Values estimated by a neural network for possibly hypothetical materials (not simulated directly)

[ML-r2SCAN] a-Ni31Ta69 (remark: a learned potential made the glass; the modulus is about 15% above a fully relaxed glass's): tensile modulus = 144 GPa
[ML-r2SCAN+rVV10] magnesium scandium sulfide (100) on top of cobalt triantimonide (110) (remark: this method failed a lab check): ideal work of separation (W_sep) = 1.0 J m⁻²